Surrogate-model predictions

At the ML-predicted r2SCAN+rVV10 level, zinc sulfide (0001)A [P6_3mc] [4H polytype] covered by Hf5Si3(0001) [P6_3/mcm] (remark: this method failed a lab check: work of separation) shows a separation work of 2.6 J/m². According to ML-predicted r2SCAN+rVV10, platinum(II) sulfide (101) [P4_2/mmc] covered by Ta3Al2C(100) [P4_132] (remark: this method failed a lab check: work of separation) has a separation work of 3.08 J/m². At the ML-predicted r2SCAN+rVV10 level, Fm-3m Ni(100) on Pnma Ca2Sn(100) (remark: this method failed a lab check: work of separation) shows a separation work of 2.01 J/m². At the ML-predicted r2SCAN+rVV10 level, gallium phosphide (110) [F-43m] covered by rubidium oxide (110) [Fm-3m] shows a separation work of 0.58 J/m². At the ML-predicted r2SCAN+rVV10 level, Pm-3m ThTe(110) on Fm-3m Cu(111) shows a separation work of 2.19 J/m². According to ML-predicted r2SCAN+rVV10, pentatantalum trisilicide (101) [I4/mcm] covered by Pd2B(101) [Pnnm] has a separation work of 4.25 J/m². According to ML-predicted r2SCAN+rVV10, SrAs(10-10) [P-62m] covered by cadmium(0001) [P6_3/mmc] (remark: this method failed a lab check: work of separation) has a separation work of 1.01 J/m². At the ML-predicted r2SCAN+rVV10 level, strontium titanate (110) [Pm-3m] covered by V3Sb(110) [Pm-3n] (remark: this method failed a lab check: work of separation) shows a separation work of 2.64 J/m². According to ML-predicted r2SCAN+rVV10, platinum(II) sulfide (110) [P4_2/mmc] covered by Hf3Te2(001) [I4/mmm] (remark: this method failed a lab check: work of separation) has a separation work of 0.64 J/m². According to ML-predicted r2SCAN+rVV10, yttrium chromite (100) [Pnma] covered by chrome carbide (001) [Pnma] (remark: this method failed a lab check: work of separation) has a separation work of 2.48 J/m². According to ML-predicted r2SCAN+rVV10, cesium hydride (100) [Fm-3m] covered by copper aluminum disulfide (110) [I-42d] has a separation work of 0.59 J/m². At the ML-predicted r2SCAN+rVV10 level, CaO2H2(0001) [P-3m1] covered by Ag3Sn(001) [Pmmn] (remark: this method failed a lab check: work of separation) shows a separation work of 0.36 J/m². According to ML-predicted r2SCAN+rVV10, Pm-3m PaIr3(100) on F-43m ZnS(110) (remark: this method failed a lab check: work of separation) has a separation work of 2.06 J/m². At the ML-predicted r2SCAN+rVV10 level, SrHg(111) [Pm-3m] covered by yttrium disilicide (001) [I4_1/amd] shows a separation work of 1.6 J/m². According to ML-predicted r2SCAN+rVV10, Im-3m Mo(100) on Fd-3m LuIr2(111) has a separation work of 4.81 J/m². According to ML-predicted r2SCAN+rVV10, Pm-3n W(110) on P63/mmc Ti(10-11) has a separation work of 5.38 J/m². At the ML-predicted r2SCAN+rVV10 level, P-3m1 PdTe2(0001) on P-421m BaS3(101) (remark: this method failed a lab check: work of separation) shows a separation work of 0.38 J/m². At the ML-predicted r2SCAN+rVV10 level, I4/mcm AgAuF4(100) on Pnma CaSnO3(010) shows a separation work of 1.2 J/m². According to ML-predicted r2SCAN+rVV10, I4/mcm Cr5B3(101) on P4/mmm MnIr(112) has a separation work of 5.08 J/m². According to ML-predicted r2SCAN+rVV10, niobium diantimonide (001) [C2/m] covered by molybdenum ditelluride (001) [P2_1/m] has a separation work of 1.19 J/m². At the ML-predicted r2SCAN+rVV10 level, tantalum phosphide (001) [I4_1md] covered by Nb2Se3(10-1) [P2_1/m] shows a separation work of 2.75 J/m². At the ML-predicted r2SCAN+rVV10 level, I41/amd GdVO4(100) on F-43m CdTe(110) shows a separation work of 0.56 J/m². At the ML-predicted r2SCAN+rVV10 level, PtCoO2(0001) [R-3m] covered by YIr2(110) [Fd-3m] shows a separation work of 5.25 J/m². According to ML-predicted r2SCAN+rVV10, Nb3Pt(100) [Pm-3n] covered by Nb4AlC3(0001) [P6_3/mmc] has a separation work of 4.97 J/m².